Rough figures, taken from calculations and perturbed at random

Task: estimate the approximate HSE06 result for a complex of a single N atom replacing Te and the Al_Zn substitutional defect at nearest-neighbour separation in zinc-blende ZnTe.
Answer: binding energy (positive if they attract) (Al_Zn(+1) + N_Te(-1) → Al_Zn–N_Te(0)) 1.14 eV

Task: estimate the approximate HSE06 result for Ga on Zn's site next to N on O's site in InGaZnO4 (space group P2/m) (an ordered alloy).
Answer: binding energy (positive if they attract) (Fermi level at mid-gap) 0.64 eV

Task: estimate the approximate HSE06 result for a nearest-neighbor pair of Si in place of one B atom and a Be_B substitution in zinc-blende BAs.
Answer: neutral-state association energy 2.65 eV

Task: estimate the approximate HSE06 result for a substitutional F impurity at the C site adjacent to a substitutional vanadium impurity at the Si site in 4H-carborundum (remark: F_C–vanadium_Si(+4) may not be converged).
Answer: pair binding energy for F_{C}••• + vanadium_{Si}• → (F_{C}–vanadium_{Si})•••• (energy cost of separating the pair) -0.51 eV

Q: What does approximate HSE06 give for a vacant As site next to one C atom in place of a host As atom in zinc-blende GaAs (remark: v_As can rearrange into a lower defect)?
A: The binding energy with pair and constituents neutral is 1.53 eV.

Q: What does approximate HSE06 give for the La_Zr-Ta_Zr pair in baddeleyite (ZrO2)?
A: The fixed-charge binding energy for La_Zr(-1) + Ta_Zr(+1) → La_Zr–Ta_Zr(0) is 0.14 eV.

Q: What does approximate HSE06 give for Ga replacing a Si atom next to a Ga_Si substitution in diamond cubic Si (space group Fd-3m)?
A: The binding energy for E_F pinned at the valence band's top is 0.68 eV.

Q: What does approximate HSE06 give for a complex of substitutional F on the O sublattice and N in place of one O atom in MgO (space group Fm-3m)?
A: The fixed-charge binding energy (q = +1) is 0.33 eV.

Q: What does approximate HSE06 give for Ca in place of one La atom paired with an Al vacancy in rhombohedral perovskite LaAlO3?
A: The binding energy of the complex formed via Ca_La(-1) + v_Al(-3) → Ca_La–v_Al(-4) is -0.24 eV.

Task: estimate the approximate HSE06 result for a complex of a N_O substitution and substitutional N on the O sublattice in alpha-Al2O3 (space group R-3c).
Answer: energy gain upon N_O(0) + N_O(0) → N_O–N_O(0) 0.86 eV

Task: estimate the approximate HSE06 result for C at a site normally held by N and a single Al atom replacing Ga on neighbouring sites in wurtzite GaN (remark: the host may rearrange around C_N(+3)).
Answer: binding energy for Al_Ga(0) + C_N(+3) → Al_Ga–C_N(+3) -0.3 eV

Task: estimate the approximate HSE06 result for one N atom in place of a host O atom next to C occupying one O site in bixbyite In2O3 (space group Ia-3).
Answer: binding energy (positive if they attract) (Fermi level at the conduction band's bottom) 2.77 eV